| Formula | Theory | Remark | Electron barrier from the first layer into the second [eV] |
|---|---|---|---|
| AlSb0.9375As0.0625/In0.1875Al0.0625Ga0.75As0.125Sb0.875 heterostructure, pseudomorphic on GaSb(001) | ML-HSE06 with spin–orbit coupling | this method failed a lab check | -0.60 |
| Ge0.84375Si0.15625/MgSe0.625S0.375 heterostructure, pseudomorphic on GaAs(001) | ML-HSE06 with spin–orbit coupling | this method failed a lab check | 0.29 |
| Zn0.8125Mg0.1875O/Ga0.875Al0.125N heterostructure, pseudomorphic on GaN(0001) | ML-HSE06 with spin–orbit coupling | this method failed a lab check | 0.25 |
| In0.5625Al0.4375As0.625P0.375/AlSb0.625As0.375 heterostructure, pseudomorphic on In0.875Al0.125As(001) | ML-HSE06 with spin–orbit coupling | this method failed a lab check | 0.45 |
| Zn0.625Mg0.375O/Al0.8125In0.1875N heterostructure, pseudomorphic on GaN(0001) | ML-HSE06 with spin–orbit coupling | this method failed a lab check | 0.15 |
| AlN/In0.125Al0.625Ga0.25Sb on GaN(0001) | ML-HSE06 with spin–orbit coupling | this method failed a lab check | -1.03 |
| Ga0.875Al0.125Sb/Ga0.25Al0.75Sb heterostructure, pseudomorphic on Al0.0625Ga0.9375Sb(001) | ML-HSE06 with spin–orbit coupling | this method failed a lab check | 0.38 |
| GaSb/In0.875Ga0.125As0.5P0.5 heterostructure, pseudomorphic on InP(110) | ML-HSE06 with spin–orbit coupling | this method failed a lab check | -0.58 |
| ZnTe/Al0.4375In0.5625P heterostructure, pseudomorphic on ZnTe(001) | ML-HSE06 with spin–orbit coupling | this method failed a lab check | -0.68 |
| GaSb0.75As0.25/Zn0.0625Mg0.9375S0.8125Se0.1875 heterostructure, pseudomorphic on InP(001) | ML-HSE06 with spin–orbit coupling | this method failed a lab check | 0.40 |
| Hg0.25Zn0.25Mg0.5S/In0.6875Al0.25Ga0.0625As heterostructure, pseudomorphic on GaAs(001) | ML-HSE06 with spin–orbit coupling | this method failed a lab check | -0.05 |
| InAs/Ga0.875In0.125P heterostructure, pseudomorphic on GaAs(001) | ML-HSE06 with spin–orbit coupling | this method failed a lab check | 0.77 |
| InAs/AlP heterostructure, pseudomorphic on InP(001) | ML-HSE06 with spin–orbit coupling | this method failed a lab check | 0.44 |
| In0.3125Al0.125Ga0.5625N/Ga0.5Al0.5N heterostructure, pseudomorphic on AlN(0001) | ML-HSE06 with spin–orbit coupling | this method failed a lab check | 1.37 |
| InAs0.6875P0.3125/Si0.75Ge0.25 on GaAs0.75Sb0.25(001) | ML-HSE06 with spin–orbit coupling | this method failed a lab check | -0.01 |
| Al0.5625In0.4375As/CdTe0.125S0.875 heterostructure, pseudomorphic on InP(001) | ML-HSE06 with spin–orbit coupling | this method failed a lab check | -0.61 |
| Cd0.75Zn0.25Te/In0.1875Ga0.8125As0.75Sb0.25 heterostructure, pseudomorphic on GaAs(110) | ML-HSE06 with spin–orbit coupling | this method failed a lab check | 0.07 |
| In0.25Al0.6875Ga0.0625As0.75P0.25/In0.3125Ga0.6875As on GaAs(110) | ML-HSE06 with spin–orbit coupling | this method failed a lab check | -0.37 |
| Ga0.3125In0.6875P/Al0.375In0.625P heterostructure, pseudomorphic on In0.25Ga0.75As(001) | ML-HSE06 with spin–orbit coupling | this method failed a lab check | 0.39 |
| Hg0.5625Cd0.4375S0.125Se0.875/CdSe heterostructure, pseudomorphic on InAs0.625P0.375(001) | ML-HSE06 with spin–orbit coupling | this method failed a lab check | 0.65 |
| InAs/Ga0.375In0.625As heterostructure, pseudomorphic on GaSb(001) | ML-HSE06 with spin–orbit coupling | this method failed a lab check | 0.03 |
| GaSb0.25As0.75/Ga0.75In0.25P heterostructure, pseudomorphic on Al0.125Ga0.875P(001) | ML-HSE06 with spin–orbit coupling | this method failed a lab check | 0.16 |
| Ga0.1875In0.8125As/In0.875Ga0.125As0.875P0.125 heterostructure, pseudomorphic on GaAs(001) | ML-HSE06 with spin–orbit coupling | this method failed a lab check | 0.04 |
| GaSb0.6875P0.3125/AlSb0.75As0.25 heterostructure, pseudomorphic on Ge(001) | ML-HSE06 with spin–orbit coupling | this method failed a lab check | -0.27 |
| CdS/AlSb heterostructure, pseudomorphic on InAs0.5625P0.4375(110) | ML-HSE06 with spin–orbit coupling | this method failed a lab check | 1.06 |
| GaP0.75As0.25/Al0.875Ga0.125As0.75P0.25 heterostructure, pseudomorphic on In0.1875Ga0.8125P(001) | ML-HSE06 with spin–orbit coupling | this method failed a lab check | -0.38 |
| Ga0.875In0.125As/InP heterostructure, pseudomorphic on In0.125Al0.875As(001) | ML-HSE06 with spin–orbit coupling | this method failed a lab check | 0.06 |
| Hg0.1875Zn0.25Cd0.4375Mg0.125Te/Hg0.125Cd0.875Se0.0625Te0.9375 heterostructure, pseudomorphic on CdTe(001) | ML-HSE06 with spin–orbit coupling | this method failed a lab check | -0.18 |
| Zn0.375Cd0.625Se/In0.875Al0.125As on InP(001) | ML-HSE06 with spin–orbit coupling | this method failed a lab check | -0.16 |
| Hg0.25Cd0.75S0.125Se0.875/In0.75Ga0.25As0.375P0.625 heterostructure, pseudomorphic on ZnTe(001) | ML-HSE06 with spin–orbit coupling | this method failed a lab check | 0.30 |
| In0.6875Al0.3125As0.5625Sb0.4375/GaSb heterostructure, pseudomorphic on MgTe(110) | ML-HSE06 with spin–orbit coupling | this method failed a lab check | 0.26 |
| MgTe0.8125Se0.1875/Al0.6875In0.3125Sb heterostructure, pseudomorphic on CdS0.1875Te0.8125(001) | ML-HSE06 with spin–orbit coupling | this method failed a lab check | -0.24 |